Learned estimates of DFT results for real and hypothetical materials (not calculations).

We ran ML-r²SCAN+U on CaHf(AsO$_4$)$_2$ [No. 12] (T/K = 300) and found that its frequency below which heat is carried (90%) is 243 cm-1. When AgGa$_5$Se$_8$ [No. 111] (T/K = 300) is calculated with ML-r²SCAN+rVV10, the frequency below which heat is carried (90%) is 91 cm-1. When Ba$_3$Lu$_4$Cr$_3$Te$_3$O$_{21}$ [No. 2] (T/K = 300) is calculated with ML-r²SCAN+U, the frequency below which heat is carried (90%) is 147 cm-1. When RbY$_2$NbPtSe$_6$ [No. 14] (T/K = 300) is calculated with ML-r²SCAN+rVV10, the frequency below which heat is carried (90%) is 110 cm-1. We ran ML-r²SCAN+U on Y$_6$Mn$_9$SiO$_{29}$ [No. 33] (T/K = 300) and found that its frequency below which heat is carried (90%) is 186 cm-1. When YNbRh$_2$Bi$_2$ [No. 31] (T/K = 300) is calculated with ML-r2SCAN meta-GGA, the frequency below which heat is carried (90%) is 96 cm-1. When LiTl$_2$CuO$_4$ [No. 166] (T/K = 300) is calculated with ML-r2SCAN meta-GGA, the frequency below which heat is carried (90%) is 166 cm-1. We ran ML-r2SCAN meta-GGA on CeNbN$_3$ [No. 11] (T/K = 300) and found that its frequency below which heat is carried (90%) is 206 cm-1. We ran ML-r²SCAN+U on Sb$_2$ZnMnS$_6$ [No. 146] (T/K = 300) and found that its frequency below which heat is carried (90%) is 99 cm-1. We ran ML-r2SCAN meta-GGA on B13Gd3O24 [C2] (at 300 K) and found that its frequency below which heat is carried (90%) is 216 cm-1. We ran ML-r²SCAN+U on HoCoB$_5$O$_{10}$ [No. 14] (T/K = 300) and found that its frequency below which heat is carried (90%) is 358 cm-1. We ran ML-r²SCAN+rVV10 on PtTeO$_3$ [No. 12] (T/K = 300) and found that its frequency below which heat is carried (90%) is 159 cm-1. When La$_2$CdS$_4$ [No. 227] (T/K = 300) is calculated with ML-r2SCAN meta-GGA, the frequency below which heat is carried (90%) is 89 cm-1. We ran ML-r2SCAN meta-GGA on Gd$_3$Ga$_5$HfO$_{14}$ [No. 150] (T/K = 300) and found that its frequency below which heat is carried (90%) is 294 cm-1. When GaSeF [No. 194] (T/K = 300) is calculated with ML-r2SCAN meta-GGA, the frequency below which heat is carried (90%) is 118 cm-1. We ran ML-r²SCAN+U on ZnTiO$_3$ (zinc metatitanate) [No. 161] (T/K = 300) and found that its frequency below which heat is carried (90%) is 237 cm-1. We ran ML-r2SCAN meta-GGA on Ba$_3$Al$_2$O$_5$Cl$_2$ [No. 5] (T/K = 300) and found that its frequency below which heat is carried (90%) is 362 cm-1. When Y4O4Se3 [P4212] (at 300 K) is calculated with ML-r2SCAN meta-GGA, the frequency below which heat is carried (90%) is 241 cm-1. We ran ML-r2SCAN meta-GGA on K$_2$TiCr$_2$S$_6$ [No. 12] (T/K = 300) and found that its frequency below which heat is carried (90%) is 171 cm-1. We ran ML-r²SCAN+U on MgZr(SO$_4$)$_3$ [No. 125] (T/K = 300) and found that its frequency below which heat is carried (90%) is 306 cm-1. We ran ML-r2SCAN meta-GGA on AgScP$_2$O$_7$ [No. 5] (T/K = 300) and found that its frequency below which heat is carried (90%) is 346 cm-1. We ran ML-r2SCAN meta-GGA on Si$_2$O$_3$Cl$_2$ [No. 131] (T/K = 300) and found that its frequency below which heat is carried (90%) is 381 cm-1. When Cs$_3$Bi$_2$P$_3$S$_{12}$ [No. 21] (T/K = 300) is calculated with ML-r²SCAN+rVV10, the frequency below which heat is carried (90%) is 72.6 cm-1. When Mg3FeCo2Au3O12 [P3m1] (at 300 K) is calculated with ML-r²SCAN+U, the frequency below which heat is carried (90%) is 205 cm-1.